Crystal, Space group, Theory, Remark, Result
Te86Ge10Sb4 glass, -, an ML model of a learned potential, -, density 5.67 g/cm³
MoP(10-10)/La2Si2O7(011) interface, -, ML-r2SCAN+rVV10 with HSE06 band edges, this method failed a lab check, electron barrier 5.06 eV
"NaNbO3–CaHfxSn1−xO3 (x = 0.5) heterointerface, pseudomorphic on PrScO3(001)", -, an ML model of a dielectric-dependent hybrid+SOC, this method failed a lab check, hole barrier from the first layer into the second 0.81 eV
Tl2B4O7, P-1, ML-r2SCAN, -, electron effective mass 1.25 electron masses
Ho2Ta9Te11, Pmma, ML-r2SCAN, -, plasma frequency 1.70 eV
amorphous Fe46Co22B21Mo11, -, ML-r2SCAN, a learned potential made the glass, density 7.97 g/cm³
Rb2AuSb, Cmcm, ML-r2SCAN+rVV10, -, bulk modulus 18.8 GPa
FeNi3(100)/ZnSnAs2(110), -, ML-r2SCAN+rVV10, this method failed a lab check, work of separation 2.65 J/m²